Task: estimate the ML-r2SCAN result for AsAu2Pt [P4/mmm].
Answer: reflectance (450 nm) 57.2 %

Q: What does ML-r2SCAN give for Ba2MgMo6Os [Fm-3m]?
A: The reflectance (450 nm) is 56.8 %.

Q: What does ML-r2SCAN give for BiGe2In8 [I4/mcm]?
A: The reflectance (450 nm) is 80.3 %.

Q: What does ML-r2SCAN give for BaSnGe [P-6m2]?
A: The reflectance (450 nm) is 50.3 %.

Q: What does ML-r2SCAN give for Sr2RhTiO6 [Pmmm]?
A: The reflectance (450 nm) is 23.5 %.

Task: estimate the ML-r2SCAN result for Au2InMg3 [P4/mmm].
Answer: reflectance (450 nm) 84.5 %

Task: estimate the ML-r2SCAN result for B6Ga2MgOs4Y [P4/mmm].
Answer: reflectance (450 nm) 44.5 %

Task: estimate the ML-r2SCAN result for Ca5Ir4Cu [P4/mmm].
Answer: reflectance (450 nm) 52.5 %

Q: What does ML-r2SCAN give for GaRu4Zr5 [P4/mmm]?
A: The reflectance (450 nm) is 50.8 %.

Q: What does ML-r2SCAN give for N2Sc7Sn3 [Cmmm]?
A: The reflectance (450 nm) is 43.3 %.

Task: estimate the ML-r2SCAN result for Ni3P6ScTc3 [C2/m].
Answer: reflectance (450 nm) 46.6 %

Task: estimate the ML-r2SCAN result for AsPd5Y6 [Immm].
Answer: reflectance (450 nm) 33.0 %